C4H8MnN2Mg6 in No. 15 | ML-r2SCAN+U+rVV10 | Young modulus 59 GPa